Properties predicted by machine learning for known or invented materials (not simulated directly)

Calculations on monolayer MoSSe (S side down) on Nb(100) with ML-r2SCAN+rVV10 yield an unrelaxed work of separation W_sep of 3.50 J m⁻².

With ML-r2SCAN, quasi-harmonic to first order, we obtain for MgFe₂O₄ (space group Pnma) a r2SCAN-calculated average linear thermal expansivity at room temperature of 11.6 ppm/°C.

Calculations on BaSr₁₀Mg₃Al₂Pt (space group Imm2) with ML-r2SCAN yield a free-carrier plasma frequency of 1.73 eV.

Calculations on a (001)-oriented surface of Zn₂LaRh (space group Cmcm) with ML-r2SCAN yield a specific surface energy of 1.12 J m⁻².